Properties predicted by machine learning.

Al3In3Ga8O2 (C2/c) by ML-DFT-r2SCAN → least unscreened plasma energy over polarisations 3.28 eV
MnFe6Co5 (Cmmm) by ML-DFT-r2SCAN → least unscreened plasma energy over polarisations 5.40 eV
Ti2Pd5In (I4/mmm) by ML-DFT-r2SCAN → least unscreened plasma energy over polarisations 2.32 eV
La4HfGa7Pt2Au2 (Amm2) by ML-DFT-r2SCAN → least unscreened plasma energy over polarisations 2.15 eV
Ca2Pd3In4 (Fmmm) by ML-DFT-r2SCAN → least unscreened plasma energy over polarisations 3.94 eV
ScNb2Ru3 (P4/mmm) by ML-DFT-r2SCAN → least unscreened plasma energy over polarisations 2.78 eV
Mg2Zn3Cr8Fe12Si5 (Ima2) by ML-DFT-r2SCAN → least unscreened plasma energy over polarisations 1.24 eV
Nb12S3Si (Pmmm) by ML-DFT-r2SCAN → least unscreened plasma energy over polarisations 2.43 eV
ScIn19Pd9Rh3 (R32) by ML-DFT-r2SCAN → least unscreened plasma energy over polarisations 3.13 eV
Ir2Cr3 (I4/mmm) by ML-DFT-r2SCAN → least unscreened plasma energy over polarisations 2.62 eV
SrTa5 (P6/mmm) by ML-DFT-r2SCAN → least unscreened plasma energy over polarisations 3.05 eV
AlAgZn2 (I-4m2) by ML-DFT-r2SCAN → least unscreened plasma energy over polarisations 7.28 eV
ordered Sc2Mg0.5Zn2.5 (P4/mmm) by ML-DFT-r2SCAN → least unscreened plasma energy over polarisations 3.26 eV
La2SrAl3Ga4 (P-4m2) by ML-DFT-r2SCAN → least unscreened plasma energy over polarisations 2.35 eV
SrYSi3 (Cmcm) by ML-DFT-r2SCAN → least unscreened plasma energy over polarisations 2.46 eV
SrAu2NbSi (Pmm2) by ML-DFT-r2SCAN → least unscreened plasma energy over polarisations 2.11 eV